Values estimated by a neural network for materials that may not exist.

Q: What does ML-r2SCAN give for amorphous Y57Si23Ta20 oxide (remark: a learned potential made the glass)?
A: The predicted gap with tail states is 4.2 eV.